Estimated by a model fitted to DFT

With surrogate r2SCAN, we obtain for K migration by the vacancy mechanism in SiC (P63mc) (4H, on C's site, paired with a vacancy of C, charge +1) a migration energy of 4.56 eV.